Estimates for ideal, clean interfaces

ML-predicted r²SCAN+rVV10 gives Ti₂C(100) [Fd3̄m] covered by Nb(110) [Im3̄m] a work of separation per unit area of 3.6 J m-2.
ML-predicted r²SCAN+rVV10 predicts that Tl(0001) on Li2O(111) (antifluorite structure) (remark: this method failed a lab check: a work of adhesion's change between two substrates) has an interface separation energy of 0.39 J m-2.
ML-predicted r²SCAN+rVV10 gives BaCl₂(100) [Pnma] covered by TiSe(101̄0) [P6₃/mmc] (remark: this method failed a lab check: work of separation) a work of separation per unit area of 0.62 J m-2.
ML-predicted r²SCAN+rVV10 gives YPt₃(111) [Pm3̄m] covered by Sb(0001) [R3̄m] a work of separation per unit area of 1.7 J m-2.